Estimated by a model fitted to DFT

With ML-predicted hybrid DFT (HSE06), we obtain for Si on La's site next to Si on O's site in hexagonal La2O3 in P-3m1 (remark: shallow levels aren't counted) a (3-/-) level's depth below the conduction band minimum of 0.34 eV.
Calculations on a defect pair of a silicon self-interstitial and a carbon-on-oxygen substitution (Siᵢ–C_O) in quartz (silicon(IV) oxide) in P3₂21, no. 154 with estimated hybrid DFT (HSE06) (remark: shallow levels aren't counted) yield a (-/0) level's depth below the conduction band minimum of 1.09 eV.
With estimated hybrid DFT (HSE06), we obtain for a defect pair of a phosphorus-on-oxygen substitution and a fluorine-on-oxygen substitution (P_O–F_O) in monoclinic zirconium(IV) oxide in P2₁/c, no. 14 (remark: shallow levels aren't counted) a (0/2+) level's depth below the conduction band minimum of 2.87 eV.
Calculations on a defect pair of a tantalum-on-hafnium substitution and a lutetium-on-hafnium substitution (Ta_Hf–Lu_Hf) in polar orthorhombic hafnium(IV) oxide in Pca2₁, no. 29 with ML-estimated hybrid DFT (HSE06) (remark: shallow levels aren't counted) yield a (4-/3-) level's depth below the conduction band minimum of 0.65 eV.
With ML-estimated hybrid DFT (HSE06), we obtain for a defect pair of a hydrogen interstitial defect and a silver-on-carbon substitution (Hᵢ–Ag_C) in 4H-carborundum in P6₃mc, no. 186 (remark: shallow levels aren't counted) a (-/0) level's depth below the conduction band minimum of 1.22 eV.
With surrogate hybrid DFT (HSE06), we obtain for P on N's site next to W on Ga's site in wurtzite GaN in P63mc (remark: shallow levels aren't counted) a (2+/3+) level's depth below the conduction band minimum of 2.04 eV.
Calculations on a defect pair of an iron interstitial defect and substitutional zinc (Feᵢ–Zn_Si) in elemental silicon-I with ML-hybrid DFT (HSE06) (remark: shallow levels aren't counted) yield a (-/0) level's depth below the conduction band minimum of 0.51 eV.